Nb3SI7 (Cm), at 300 K; ML-r2SCAN+rVV10; phonon thermal conductivity of the isotopically pure crystal 3.3 W m-1 K-1
Cs4SrCl6 (R-3c); ML-r2SCAN and r2SCAN+rVV10; static k value 5.72